Ho<sub>6</sub>ErS<sub>8</sub> in Fm-3m, no. 225 by ML-DFT (r2SCAN) → ω<sub>p</sub> 4.72 eV
Ir<sub>2</sub>Ni<sub>3</sub>Te<sub>3</sub> in Pmmm, no. 47 by ML-DFT (r2SCAN) → ω<sub>p</sub> 3.15 eV
Y6Zn2Ni3Ru3 in I4 by ML-DFT (r2SCAN) → ω<sub>p</sub> 2.34 eV
Y<sub>4</sub>AgGe<sub>2</sub>Si<sub>3</sub> in R-3m, no. 166 by ML-DFT (r2SCAN) → ω<sub>p</sub> 2.95 eV
CaY<sub>2</sub>Al<sub>5</sub>InGe<sub>3</sub>Pt<sub>6</sub> in Cm, no. 8 by ML-DFT (r2SCAN) → ω<sub>p</sub> 3.99 eV
CoSnSi<sub>2</sub> in Pmmn, no. 59 by ML-DFT (r2SCAN) → ω<sub>p</sub> 4.61 eV
Sr<sub>2</sub>Ir<sub>5</sub>B<sub>4</sub> in Fmmm, no. 69 by ML-DFT (r2SCAN) → ω<sub>p</sub> 3.29 eV
In4Al3Sn2 in C2/c by ML-DFT (r2SCAN) → ω<sub>p</sub> 6.11 eV
EuIrSi in Pnma, no. 62 by ML-DFT (r2SCAN) → ω<sub>p</sub> 2.07 eV
Ba<sub>5</sub>La<sub>6</sub>Co<sub>2</sub>Sb<sub>2</sub>Te<sub>3</sub> in Cmcm, no. 63 by ML-r2SCAN+rVV10 → ω<sub>p</sub> 1.56 eV
IrGe<sub>2</sub> in P2/m, no. 10 by ML-DFT (r2SCAN) → ω<sub>p</sub> 4.73 eV
Hf3Ta11Ti3Al9W in P-6m2 by ML-DFT (r2SCAN) → ω<sub>p</sub> 2.46 eV
BaCu<sub>4</sub>Sc<sub>4</sub> in I4/m, no. 87 by ML-DFT (r2SCAN) → ω<sub>p</sub> 2.42 eV
Zn<sub>6</sub>MoGa in P-6m2, no. 187 by ML-DFT (r2SCAN) → ω<sub>p</sub> 3.92 eV
NaBi<sub>2</sub> in Pm-3n, no. 223 by ML-r2SCAN+rVV10 → ω<sub>p</sub> 7.54 eV
Y8TeN3 in R-3m by ML-r2SCAN+rVV10 → ω<sub>p</sub> 2.20 eV